These calculated values have been blurred a little, so none is exact.

Question: For substitutional Sb on the As or P site at the In0.5Ga0.5P/GaAs(001) heterointerface (at a coverage of 1.56 × 10¹⁴ atoms cm⁻²), what is the energy for As-site substitution in the GaAs interior with respect to the main interfacial site in approximate r2SCAN? Answer: 0.00 eV.
Our approximate r2SCAN estimate of the E_seg (from bulk Si) for interstitial H at the Ge/Si(110) interface (at a coverage of 1.59 × 10¹⁴ atoms cm⁻²) is about 0.06 eV.
This section concerns F as an interstitial at the interface of Si0.5Ge0.5 on Si(111) (1.95×10¹⁴ per cm²) (remark: the alloy is an ordered stand-in), whose segregation energy from bulk Si0.5Ge0.5 in approximate r2SCAN is about -0.10 eV.
What does approximate r2SCAN+rVV10 with HSE06 band edges give for the Schottky barrier to the conduction band of the Ni(100)/LiNbO3(11-20) interface (remark: this method failed a lab check: a barrier's change between two metals on one substrate)? about 1.15 eV.
Density functional theory with approximate r2SCAN puts the E_seg (from bulk Ge) for antimony occupying the germanium site at the interface of GaAs grown on (001)-oriented germanium (at a coverage of 1.55 × 10¹⁴ atoms cm⁻²) at about -0.07 eV.
Using approximate r2SCAN+rVV10 with HSE06 band edges, we find that the VBO (bottom layer − the top layer) for a MgCl2/Mo0.5W0.5S2 heterobilayer (remark: this method failed a lab check: barrier for holes) is about 2.80 eV.
Modelling the complex formed by calcium-site yttrium and the hydrogen interstitial in cubic CaF2 (remark: Y_Ca–H_i(+2) is lower with its parts further apart) with approximate HSE06, one finds that the (0/2+) thermodynamic transition level below the conduction band edge is 4.38 eV.
The approximate r2SCAN functional places the segregation energy from bulk In0.5Ga0.5P for the Sb-on-P substitutional defect at the interface of In0.5Al0.5P on (001)-oriented In0.5Ga0.5P (at a coverage of 0.78 × 10¹⁴ atoms cm⁻²) at about 0.02 eV.
The approximate r2SCAN+rVV10 with HSE06 band edges CBO (top layer − the bottom layer) for a WSeTe/PdS2 heterobilayer is 0.5 eV.
In the case of diffusion of the La_Zr-V_Zr complex in monoclinic ZrO2 (P21/c, No. 14, q=-5), the energy of the highest-lying transition state in which the impurity atom moves from approximate HSE06 is about 2.40 eV.
Note on the complex formed by oxygen-site nitrogen and oxygen-site nitrogen in hafnon (HfSiO4): E_rel (lowest found at r = 4.53 Å, q = -2, zero at the nearest pair) with approximate r2SCAN is 0.0 eV.
Entry for diffusion of the Mg_Al-V_Al complex in θ-Al2O3 (C2/m, No. 12, q=-4): approximate HSE06 energy of the highest-lying transition state in which the impurity atom moves = 2.50 eV.
Q: What is the approximate HSE06 migration barrier for 3D percolation for diffusion of interstitial gold in bixbyite In2O3 (Ia-3, No. 206, q=+1)? A: 0.29 eV.
